Surrogate-model predictions

We ran estimated r2SCAN+rVV10 on a film of cubic Ar(100) on tetragonal LiOH(001) and found that its work of separation is 0.1 J/m².
We ran estimated r2SCAN+rVV10 on a film of cubic TiN(100) on tetragonal CdSnAs₂(100) (remark: this method failed a lab check: work of separation) and found that its work of separation is 0.6 J/m².
When Fm-3m Al(110) on F-43m AlAs(111)A is calculated with estimated r2SCAN+rVV10 (remark: this method failed a lab check: work of separation), the work of separation is 1.26 J/m².
We ran estimated r2SCAN+rVV10 on a film of fcc Rh(111) on monoclinic Ir₄Si₅(100) and found that its work of separation is 3.79 J/m².
We ran estimated r2SCAN+rVV10 on a film of orthorhombic YCuS₂(100) on tetragonal BiOCl(001) and found that its work of separation is 0.41 J/m².
We ran estimated r2SCAN+rVV10 on a film of tetragonal WO₃(001) on orthorhombic antiperovskite Ba₃GeO(010) and found that its work of separation is 1.74 J/m².
We ran estimated r2SCAN+rVV10 on a film of fcc Pd(110) on fcc Cu(100) and found that its work of separation is 3.41 J/m².
When Pm-3m BaMoO3(110) on I4/mcm Ta5Si3(110) is calculated with estimated r2SCAN+rVV10, the work of separation is 2.55 J/m².
We ran estimated r2SCAN+rVV10 on a film of L10 MnPt(001) on cubic BaS(100) (remark: this method failed a lab check: work of separation) and found that its work of separation is 1.04 J/m².
We ran estimated r2SCAN+rVV10 on a film of wurtz-kesterite Ag₂ZnSiS₄(010) on monoclinic MgGeO₃(110) and found that its work of separation is 0.5 J/m².
When Cu(001) on ThO2(111) (fluorite structure) is calculated with estimated r2SCAN+rVV10 (remark: this method failed a lab check: a work of adhesion's change between two substrates), the work of separation is 1 J/m².
When P42/mnm CoGa3(001) on I-42d CuInTe2(001) is calculated with estimated r2SCAN+rVV10 (remark: this method failed a lab check: work of separation), the work of separation is 1.99 J/m².
We ran estimated r2SCAN+rVV10 on a film of wurtz-stannite Cu₂ZnSiS₄(110) on tetragonal MgF₂(110) and found that its work of separation is 0.25 J/m².
We ran estimated r2SCAN+rVV10 on a film of orthorhombic FeSe₂(101) on cubic SrTiO₃(110) and found that its work of separation is 0.82 J/m².
When a film of hexagonal PbI₂(0001) on rhombohedral RbPrSe₂(101̄1) is calculated with estimated r2SCAN+rVV10, the work of separation is 0.16 J/m².
When a film of WC-type ZrTe(101̄1) on hexagonal Tb(0001) is calculated with estimated r2SCAN+rVV10, the work of separation is 2.36 J/m².
When a film of marcasite-type CuSe₂(101) on orthorhombic Ag₃Sn(001) is calculated with estimated r2SCAN+rVV10, the work of separation is 0.87 J/m².
We ran estimated r2SCAN+rVV10 on a film of cubic RuSi(110) on cubic NaBr(110) and found that its work of separation is 0.51 J/m².
When a film of tetragonal NbTe₄(111) on rhombohedral Al₂O₃(0001) is calculated with estimated r2SCAN+rVV10 (remark: this method failed a lab check: work of separation), the work of separation is 0.45 J/m².
When Pm-3m HoRh(110) on F-43m ZnTe(100) is calculated with estimated r2SCAN+rVV10 (remark: this method failed a lab check: work of separation), the work of separation is 1.67 J/m².
When a film of cubic V₃Si(110) on rock-salt NdTe(100) is calculated with estimated r2SCAN+rVV10, the work of separation is 2.4 J/m².
When a film of monoclinic TaSb₂(101̄) on cubic Fe(110) is calculated with estimated r2SCAN+rVV10, the work of separation is 2.52 J/m².
We ran estimated r2SCAN+rVV10 on a film of rhombohedral KNdS₂(101̄1) on cubic ZnS(110) and found that its work of separation is 0.33 J/m².
We ran estimated r2SCAN+rVV10 on a film of tetragonal Ta₂B(101) on hexagonal MoTe₂(0001) (remark: this method failed a lab check: work of separation) and found that its work of separation is 1.43 J/m².
We ran estimated r2SCAN+rVV10 on a film of tetragonal BaAu₂O₄(112) on tetragonal ScVO₄(101) and found that its work of separation is 1.4 J/m².
When a film of cubic SrMg(110) on trigonal SrMg₂Sb₂(0001) is calculated with estimated r2SCAN+rVV10 (remark: this method failed a lab check: work of separation), the work of separation is 0.88 J/m².
We ran estimated r2SCAN+rVV10 on Ba(110) on a Si-ended Ti₃SiC₂(0001) substrate (remark: this method has passed no lab check, and failed one on pairs that react) and found that its work of separation is 2.35 J/m².
We ran estimated r2SCAN+rVV10 on a film of cubic Ti₂C(100) on cubic GaN(100) (remark: this method failed a lab check: work of separation) and found that its work of separation is 4.44 J/m².
We ran estimated r2SCAN+rVV10 on a film of rhombohedral MoB₂(101̄4) on orthorhombic SiSe₂(100) (remark: this method failed a lab check: work of separation) and found that its work of separation is 0.6 J/m².
We ran estimated r2SCAN+rVV10 on a film of C40 TaGe₂(101̄0) on cubic Co₂MnSi(110) and found that its work of separation is 3.27 J/m².
When Pm-3m YB6(110) on Cmcm Hf3AlN(001) is calculated with estimated r2SCAN+rVV10, the work of separation is 4.18 J/m².
When P-3m1 Tm2O2S(01-11) on Fm-3m LiCl(100) is calculated with estimated r2SCAN+rVV10, the work of separation is 0.63 J/m².